Output of a DFT surrogate for known or invented materials (not calculations):

CaO–TiO2–ZrO2–SiO2 glass (53 mol% CaO, 34 mol% TiO2, 11 mol% ZrO2, 2 mol% SiO2)
functional: ML-r2SCAN+rVV10
remark: a learned potential made the glass
elastic modulus: 89 GPa

Al13Ge5Si74As8 glass (at.%)
functional: ML-r2SCAN+rVV10
remark: a learned potential made the glass
elastic modulus: 96 GPa